O₇Pa₂Sc₆Se₇ in No. 1 was studied in ML-r2SCAN meta-GGA, where its binding energy of the hole polaron equals 69 meV.
Bi₃HfIn₂ in No. 164 was studied in ML-r2SCAN+rVV10, where its position of the reflectivity dip equals 491 nm.
Na on Li's site in NaLiMoS3 in Cmcm (in the growth that favours it most) was studied in ML-r2SCAN with HSE06 band edges (remark: further charges may be stable), where its formation energy at the VBM for charge state +2 equals 0.75 eV.
Within ML-r2SCAN meta-GGA, EuFe₅Zr₄ in No. 60 is found to have a magnetization M of 0.391 μ_B/atom.
RuV₂W₂ in No. 12 was studied in ML-r2SCAN meta-GGA, where its stiffness matrix element C13 equals 196 GPa.
Within ML-r2SCAN meta-GGA, AuHgPd₂ in No. 139 is found to have a vl of 3.62 km s⁻¹.
Ag₃Al₄Ga₂ in No. 164 was studied in ML-r2SCAN meta-GGA, where its stiffness matrix element C12 equals 74 GPa.
Within ML-r2SCAN+rVV10 shifted to the HSE06 gap, Ba₂Br₂O₂Zn in No. 12 is found to have an optical constant n at 589 nm of 1.89.